Estimates for ideal, clean interfaces

orthorhombic MoGe₂(001)/cubic ZrO₂(111) by surrogate r2SCAN+rVV10 (remark: this method failed a lab check: work of separation) → W_sep 1.71 J/m^2
W(100) (Pm-3n)/orthorhombic Ru₄Si₃(001) by surrogate r2SCAN+rVV10 → W_sep 5.22 J/m^2
trigonal Ba₅Ta₄O₁₅(0001)/tetragonal TbPO₄(110) by surrogate r2SCAN+rVV10 → W_sep 0.84 J/m^2
rhombohedral RbTmS₂(0001)/hexagonal ScAl₃C₃(0001) by surrogate r2SCAN+rVV10 → W_sep 0.44 J/m^2
hexagonal Ti₂GaC(10-10)/orthorhombic YAlO₃(001) by surrogate r2SCAN+rVV10 (remark: this method failed a lab check: work of separation) → W_sep 1.54 J/m^2
cubic MgPd(110)/hexagonal Mo₂GaC(0001) by surrogate r2SCAN+rVV10 → W_sep 3.55 J/m^2
Fm-3m Al(110) on I4/mmm Hf3Te2(001) by surrogate r2SCAN+rVV10 → W_sep 0.44 J/m^2
cubic YAg(111)/trigonal SnSe₂(0001) by surrogate r2SCAN+rVV10 (remark: this method failed a lab check: work of separation) → W_sep 3.93 J/m^2